crystal & system & theory & heat of solution from its element [eV] \\
\hline
fcc Cu & dilute Ag impurity & ML-r²SCAN & 0.61 \\